# Values estimated by a neural network for materials that may not exist (not calculations)

When a Ti5Sn(20-1) slab (C2/m) is calculated with ML-r²SCAN, the work function is 3.90 eV. When a dilute W solute in Ag (Fm-3m) is calculated with ML-r²SCAN, the heat of solution from its element is 3.40 eV. When C30H35N3O4 (P1) is calculated with ML-r²SCAN and r²SCAN+rVV10, the static dielectric constant is 3.74. When Sc5InGa2Bi10 (I4/m) is calculated with ML-r²SCAN+rVV10, the formation energy is -0.38 eV per atom. We ran an ML model of a dielectric-dependent hybrid + spin-orbit coupling on a lanthanum scandate/LaGa0.75Sc0.25O3 heterostructure, pseudomorphic on LaInO3(001) (remark: this method failed a lab check) and found that its hole barrier from the first layer into the second is -0.08 eV. When amorphous Ta44Hf29Zr27 oxide is calculated with ML-r²SCAN+rVV10 (remark: a learned potential made the glass), the formation energy is -3.38 eV/atom. When amorphous Zr75H19N6 at 2.388 g/cm³ is calculated with ML-r²SCAN+rVV10 (remark: a learned potential made the glass), the Young's modulus is 96 GPa. When Sb in Cu at 650 K is calculated with ML-r²SCAN, the free energy of segregation to grain boundaries is -0.72 eV. When Fe(110) on BaO(001) (rock salt structure) is calculated with ML-r²SCAN+rVV10 with HSE06 band edges, the electron barrier is 0.68 eV. We ran ML-r²SCAN on Zr3Ti3CoSe2 (P-62m) and found that its formation energy is -0.80 eV per atom. When amorphous Si–Zr–O–N (27.7 at.% Si, 7.4 at.% Zr, 54.5 at.% O and 10.4 at.% N) is calculated with ML-r²SCAN (remark: a learned potential made the glass), the static dielectric constant is 6.70. We ran ML-r²SCAN on NbMoRhPt (Pmmm) and found that its shear modulus is 141 GPa. We ran ML-r²SCAN on TiIr/InAlAs2(110) and found that its interface energy is 0.74 J/m². We ran ML-r²SCAN on amorphous Si66Sr28V6 oxide (remark: a learned potential made the glass) and found that its formation energy is -3.02 eV/atom. We ran ML-r²SCAN on Ti3V3Pd2 (Pmm2) and found that its estimated band gap is 0.00 eV. When Ba2AlRhO5 (Cmc2_1) (at 300 K) is calculated with ML-r²SCAN, the isotopically pure lattice thermal conductivity is 4.1 W/(m K).